ordered Nd2Se0.5S2.5 [C2/m], Br_Se by ML-r²SCAN with HSE06 band edges (remark: further charges may be stable; 4f levels left out) => transition level above valence band (0/-1) 1.80 eV
baghdadite (Ca3ZrSi2O9), C_O by ML-hybrid DFT (HSE06) (remark: further charges may be stable) => transition level above valence band (0/-1) 3.22 eV
AcCl3 [P63/m], Hf on Ac's site by ML-hybrid DFT (HSE06) (remark: further charges may be stable) => transition level above valence band (0/-1) 5.51 eV
ZnGeAs2 [I-42d], Cr_Zn by ML-hybrid DFT (HSE06) (remark: further charges may be stable) => transition level above valence band (0/-1) 0.84 eV
HfTeO4 [Cmmm], Te_i by ML-hybrid DFT (HSE06) (remark: further charges may be stable) => transition level above valence band (0/-1) 1.87 eV
Ag2CdSiS4 [Pna21], Li_Cd by ML-r²SCAN with HSE06 band edges (remark: further charges may be stable) => transition level above valence band (0/-1) 0.22 eV
Yb3Au3Sb4 [I-43d], V_Au by ML-hybrid DFT (HSE06) (remark: further charges may be stable) => transition level above valence band (0/-1) 0.07 eV
BiSbTe3 [R3m], Ni_Bi by ML-DD-RSH-CAM (remark: further charges may be stable) => transition level above valence band (0/-1) 0.09 eV
Ag2MgGeO4 [I-4], Al_Ge by ML-hybrid DFT (HSE06) (remark: further charges may be stable) => transition level above valence band (0/-1) 0.67 eV
YOF [P21/c], Mn on Y's site by ML-hybrid DFT (HSE06) (remark: further charges may be stable) => transition level above valence band (0/-1) 2.40 eV
C5H12N2O [C2/c], Ru_H by ML-hybrid DFT (HSE06) (remark: further charges may be stable) => transition level above valence band (0/-1) 4.38 eV
GeIrSe [P21], Zn_Se by ML-r²SCAN with HSE06 band edges (remark: further charges may be stable) => transition level above valence band (0/-1) 0.49 eV
Ag2BaTe3 [Cc], V_Ag by ML-hybrid DFT (HSE06) (remark: further charges may be stable) => transition level above valence band (0/-1) 0.02 eV
CaAu2O4 [I41/a], Cl_O by ML-hybrid DFT (HSE06) (remark: further charges may be stable) => transition level above valence band (0/-1) 2.93 eV
Cu2ZnSiS4 [I-42m], Ni_Zn by ML-DD-RSH-CAM (remark: further charges may be stable) => transition level above valence band (0/-1) 2.28 eV
Sr3CoF9 [Pnma], interstitial Co by ML-r²SCAN with HSE06 band edges (remark: further charges may be stable) => transition level above valence band (0/-1) 4.55 eV
Ba(OH)Br [Pnma], N on O's site by ML-DD-RSH-CAM (remark: further charges may be stable) => transition level above valence band (0/-1) 4.68 eV
Ba2In2O5 [P21/c], Mg_In by ML-DD-RSH-CAM (remark: further charges may be stable) => transition level above valence band (0/-1) 1.62 eV
ordered Cd0.5Mg0.5Se [I-42d], Cd_Se by ML-r²SCAN+rVV10 with HSE06 band edges (remark: further charges may be stable) => transition level above valence band (0/-1) 2.71 eV
Sr2CaBiP [P21/m], Li_Sr by ML-r²SCAN+rVV10 with HSE06 band edges (remark: further charges may be stable) => transition level above valence band (0/-1) 0.21 eV
Ba3Ti2BeCd3S11 [P-1], S_Cd by ML-hybrid DFT (HSE06) (remark: further charges may be stable) => transition level above valence band (0/-1) 1.56 eV
AlSb, Sn_Sb by ML-r²SCAN+rVV10 with HSE06 band edges (remark: further charges may be stable) => transition level above valence band (0/-1) 0.25 eV
CuBS2 [I-42d], V_S by ML-hybrid DFT (HSE06) (remark: further charges may be stable) => transition level above valence band (0/-1) 1.61 eV
MgCd2ZnTe4 [I-4], Ir_Cd by ML-hybrid DFT (HSE06) (remark: further charges may be stable) => transition level above valence band (0/-1) 1.43 eV
Ti3B6P2S6O6 [Pca21], Al_Ti by ML-r²SCAN with HSE06 band edges (remark: further charges may be stable) => transition level above valence band (0/-1) 0.42 eV
LuBiO3 [Pnma], Mg_Lu by ML-hybrid DFT (HSE06) (remark: further charges may be stable) => transition level above valence band (0/-1) 0.21 eV
ScPdSb [F-43m], Ge_Sb by ML-hybrid DFT (HSE06) (remark: further charges may be stable) => transition level above valence band (0/-1) 0.01 eV
ZnAs [Pbca], N_As by ML-DD-RSH-CAM (remark: further charges may be stable) => transition level above valence band (0/-1) 0.61 eV
Sr3As4S9 [Pnma], O_S by ML-r²SCAN with HSE06 band edges (remark: further charges may be stable) => transition level above valence band (0/-1) 2.09 eV
Sr2RhTaO6 [I4/m], Ir_Ta by ML-r²SCAN with HSE06 band edges (remark: further charges may be stable) => transition level above valence band (0/-1) 1.38 eV
Bi3(TeO6)(BO3) [P63], Pb_Bi by ML-r²SCAN with HSE06 band edges (remark: further charges may be stable) => transition level above valence band (0/-1) 1.05 eV
UW7Sb16O48 [P1], W_U by ML-DD-RSH-CAM (remark: further charges may be stable) => transition level above valence band (0/-1) 2.50 eV